Estimated by a model fitted to DFT

| Formula | Symmetry | System | Functional | Result |
|---|---|---|---|---|
| bulk 2H-MoS2 | - | first-neighbour pair formed by an interstitial Be atom and a single O atom replacing S | ML-HSE06 | binding energy of the neutral pair 0.39 eV |
| 3C-SiC | F-43m | 1NN complex of substitutional F on the Si site with O on the C sublattice | estimated HSE06 | pair binding energy at total charge -1 4.05 eV |
| HfZrO4 | Pc | Al-on-Zr substitution in the first coordination shell of one Na atom in an interstitial position, an ordered alloy | surrogate HSE06 | association energy for Al_Zr(0) + Na_i(+1) → Al_Zr–Na_i(+1) 0.57 eV |
| monoclinic ZrO2 | - | Ge on Zr's site next to Na on Zr's site | surrogate HSE06 | energy released by the reaction Ge_Zr(0) + Na_Zr(-1) → Ge_Zr–Na_Zr(-1) 0.93 eV |
| 2H-WSe2 | P63/mmc | Ti_W substitution next to a missing selenium atom | ML-HSE06 | binding energy (positive if they attract) (Ti_W(0) + v_Se(0) → Ti_W–v_Se(0)) 0.38 eV |
| silicon | - | C_i-Fe_i pair | surrogate HSE06 | association energy for C_i(0) + Fe_i(0) → C_i–Fe_i(0) 1.5 eV |
| low quartz (SiO2) | - | I at a site normally held by O immediately neighbouring the C-on-O substitution | surrogate HSE06 | defect-pair binding energy for C_O(+2) + I_O(+1) → C_O–I_O(+3) -0.15 eV |
| bixbyite In2O3 | - | substitutional Cl on the O site in the first coordination shell of the Mn_i defect | ML-predicted HSE06 | complex binding energy, Cl_O(+1) + Mn_i(0) → Cl_O–Mn_i(+1) -0.05 eV |